Estimated by a model fitted to DFT

orthorhombic NiGe(001) with a cubic HoTe(100) overlayer was studied in surrogate r²SCAN+rVV10, where its work of separation equals 1.5 J/m².
Within surrogate r²SCAN+rVV10, P4/mmm CoPt(101) on P21/m TaS3(10-2) is found to have a work of separation of 1.2 J/m².